Calculated results with some random noise added

At the approximate HSE06 level, silicon at an yttrium site beside hafnium on the yttrium site in C-type Y2O3 shows a ε(+2/0) referenced to the valence band edge of 3.91 eV. According to approximate HSE06, the N_O-Li_i complex in monoclinic Ga2O3 has a Fermi-level-dependent binding energy at the conduction band's bottom of 0.65 eV. According to approximate HSE06, the first-neighbour pair formed by Al at a site normally held by Hf and the Al_Hf substitutional defect in polar orthorhombic HfO2 [Pca21] (remark: the host may rearrange around Al_Hf–Al_Hf(0)) has a E_C − ε(0/-2) of 4.71 eV. According to approximate HSE06, the Ti_Mg-H_i complex in MgO [Fm-3m] has a complex binding energy with E_F at mid-gap of -0.33 eV. According to approximate HSE06, one Ga atom in place of a host Al atom adjacent to Ge occupying one Al site in α-Al2O3 has an equilibrium binding energy at mid-gap of -0.14 eV. According to approximate HSE06, Te substituting for As beside In replacing a Ga atom in zinc-blende GaAs has an energy gain upon In_Ga(0) + Te_As(+1) → In_Ga–Te_As(+1) of -0.06 eV. According to approximate HSE06, a vacancy left by a missing Ge atom and the H_i defect on neighbouring sites in α-quartz GeO2 [P3121] (remark: v_Ge–H_i(-3) may not be converged; v_Ge–H_i can rearrange into a lower defect; v_Ge(-4) may not be converged; v_Ge can rearrange into a lower defect) has a fixed-charge binding energy for v_Ge(-4) + H_i(+1) → v_Ge–H_i(-3) of 4.54 eV. At the approximate HSE06 level, Sr substituting for Hf with an extra H atom between lattice sites as its nearest neighbour in HfZrO4 [Pc] (an ordered alloy) (remark: the host may rearrange around Sr_Hf–H_i(+1)) shows a binding energy (positive if they attract) (Sr_Hf(0) + H_i(+1) → Sr_Hf–H_i(+1)) of 0.41 eV. According to approximate HSE06, Al migration by the interstitial mechanism in BN [P63/mmc] (hexagonal, charge +1) has a migration barrier (within the (0 0 1) plane) of 0.14 eV. According to approximate HSE06, one Sn atom in place of a host Ga atom directly beside Sc on the Ga sublattice in wurtzite GaN [P63mc] has a binding energy (positive if they attract) (Fermi level at mid-gap) of -0.08 eV. According to approximate HSE06, the -2 state of the Ti_Y-V_Y pair in rhombohedral YOF (remark: In r2SCAN the search met a form with two or more host atoms on other elements' sites, 2.3 eV under the path's top; The lowest form's or the saddle's largest moves, in the smaller cell and then in HSE06, add up to over 0.8 Å, so HSE06's value is less sure) has a rate-limiting migration barrier (within the (0 0 1) plane) of 3.21 eV. According to approximate HSE06, substitutional La on the Hf site directly beside the N-on-O substitution in hafnon (HfSiO4) (remark: La_Hf–N_O(+4) may not be converged; the host may rearrange around La_Hf–N_O(+3); the host may rearrange around La_Hf–N_O(+4)) has a +4/+3 transition level relative to the CBM (downward) of 6.09 eV. At the approximate HSE06 level, As on Si's site next to Zn on Si's site in Si-I shows a transition level for +1/0 relative to the VBM of 0.4 eV. According to approximate HSE06, Be substituting for Si beside Be at a Si site in 4H-SiC (remark: Be_Si–Be_Si(0) may not be converged; Be_Si–Be_Si can rearrange into a lower defect) has a binding energy when E_F lies at the valence band's top of 0.84 eV. According to approximate HSE06, substitutional N on the O site directly beside the Ga-on-Zn substitution in crystalline InGaZnO4, with Ga and Zn ordered in rows has a binding energy (positive if they attract) (Ga_Zn(+1) + N_O(-1) → Ga_Zn–N_O(0)) of 0.68 eV. According to approximate HSE06, the nearest-neighbour pair of P occupying one C site and B substituting for C in C [Fd-3m] has a binding energy when E_F lies at mid-gap of 0.92 eV. According to approximate r2SCAN, fluorine migration by the interstitial mechanism in SnO2 [P42/mnm] (rutile, charge +1) has a kinetic barrier to long-range diffusion (along [1 1 0]) of 1.93 eV. According to approximate HSE06, substitutional P on the Si site as a nearest neighbour of the La-on-Zr substitution in ZrSiO4 [I41/amd] has a binding energy of the neutral pair of 6.28 eV. At the approximate HSE06 level, the first-neighbour pair formed by one Cl atom in place of a host O atom and substitutional La on the Zr site in monoclinic ZrO2 shows a thermodynamic charge transition level (+4/+2) from the valence band of 0.74 eV. At the approximate HSE06 level, the V_Ge-O_i complex in zinc-blende SiGe (an ordered alloy) (remark: the host may rearrange around v_Ge–O_i(-1); v_Ge–O_i(-2) can rearrange into a lower defect; the host may rearrange around v_Ge–O_i(-2); v_Ge–O_i can rearrange into a lower defect) shows a ε(-1/-2) above the valence band maximum of 1.16 eV. At the approximate HSE06 level, P on the Te site beside an Ag_Cd substitution in zinc-blende CdTe (remark: the host may rearrange around Ag_Cd–P_Te(0)) shows a depth of the +2/0 level below the CBM of 1.44 eV. At the approximate r2SCAN level, the +4 state of diffusing Zr interstitials in In2O3 (bixbyite) (remark: In r2SCAN a form with the displaced host atom further from the guest, or the host further rearranged, lies up to 0.8 eV below the lowest compact form; The lowest form's or the saddle's largest moves, in the smaller cell and then in HSE06, add up to over 0.8 Å, so HSE06's value is less sure) shows a migration barrier (in all three dimensions) of 1.42 eV. At the approximate HSE06 level, a complex of arsenic at a silicon site and interstitial oxygen in α-quartz SiO2 shows a binding energy (positive if they attract) (As_Si(0) + O_i(-1) → As_Si–O_i(-1)) of 3.93 eV.